Estimates, from a fitted model

# ML-estimated forbidden gap [eV]; ML-estimated static dielectric constant
PrP0.02V0.98O4 3.34 12
Gd0.6Ce1.4SO2 2.32 17
V2CeAsO8 2.14 12
RhPS4 1.65 9
Li0.19Na0.01CdP2 [I4122] 1.61 13
Sc3Te2N9O31 4.08 6.0
Al0.78Mn0.22N 3.22 11
In0.87Al0.13Sb 0.44 16
Mg2Ti3S8 0.92 28
orthorhombic Cu1.87Na0.05Zn0.98Ge0.18Si0.85Se4 [Pmn21, no. 31] 1.97 10
InSiAgSe4 2.17 10
RbP2S6Sb 2.85 13
Ca0.1Eu2.9In2P4 0.47 18
GeNd2O5 5.08 13
Al0.4Ga0.6As 1.94 12
AsNPt 1.07 22
CsBaPS4 3.96 9
BiCd2PO6 3.34 17
Gd3MoCl3O6 3.12 16
cubic Ni0.92Ca0.08O [Fm-3m, no. 225] 3.68 12
orthorhombic Cs0.05Tl0.95I [Cmcm, no. 63] 2.80 19
Ti4AlS8 0.37 17
La3Ag0.82Sn0.6Ge0.4S7 2.47 16
Ca2FeOs0.94Ir0.06O6 1.19 24